1. Fd-3m TiW(110) [bcc (110)] on Pmc21 AlGaN2(100) [wurtzite (11-20)]: ML-r2SCAN+rVV10 with HSE06 band edges (remark: this method failed a lab check) electron barrier 1.52 eV
2. Pm-3m ScAl3(111) on F-43m ZnS(110): ML-r2SCAN+rVV10 with HSE06 band edges (remark: this method failed a lab check) electron barrier 1.13 eV
3. AuZn (110)/ZnGeO3 (0001) stack: ML-r2SCAN+rVV10 with HSE06 band edges (remark: this method failed a lab check) electron barrier 1.11 eV
4. Ni2Si (001)/CdO (100) stack: ML-r2SCAN+rVV10 with HSE06 band edges (remark: this method failed a lab check) electron barrier -1.00 eV
5. TiH2 (112)/HfPdSn (100) stack: ML-r2SCAN+rVV10 with HSE06 band edges (remark: this method failed a lab check) electron barrier 0.14 eV
6. P4/mmm TiAl(110) on P63/mmc AgAlO2(11-20): ML-r2SCAN+rVV10 with HSE06 band edges (remark: this method failed a lab check) electron barrier 0.68 eV
7. YP (100)/ScF3 (110) stack: ML-r2SCAN+rVV10 with HSE06 band edges (remark: this method failed a lab check) electron barrier 1.88 eV
8. Fm-3m Ag(111) on P2/c ScNbO4(010), fit 4: ML-r2SCAN+rVV10 with HSE06 band edges (remark: this method failed a lab check) electron barrier 1.15 eV
9. ZrSi (010)/ZnGa2O4 (100) stack: ML-r2SCAN+rVV10 with HSE06 band edges (remark: this method failed a lab check) electron barrier 0.52 eV
10. hexagonal Co (0001)/CdTe (110) stack: ML-r2SCAN+rVV10 with HSE06 band edges (remark: this method failed a lab check) electron barrier -0.09 eV
11. TmIn3 (100)/BiInO3 (100) stack: ML-r2SCAN+rVV10 with HSE06 band edges (remark: this method failed a lab check; 4f levels left out) electron barrier 1.38 eV
12. Ti5Al2C3 (0001)/Pb2ZrTiO6 (100) [perovskite (110)] stack: ML-r2SCAN+rVV10 with HSE06 band edges (remark: this method failed a lab check) electron barrier 0.63 eV